ML estimates for possibly hypothetical materials (not calculations)

Formula  Symmetry  Theory  Remark  Minimum lattice thermal conductivity [W/mK]
TaCaH2  P63/mmc  ML-r2SCAN meta-GGA  probably metallic, and in good metals electrons carry most of the heat  1.00
Er4SiN2  Cmcm  ML-r2SCAN meta-GGA  probably metallic, and in good metals electrons carry most of the heat  0.84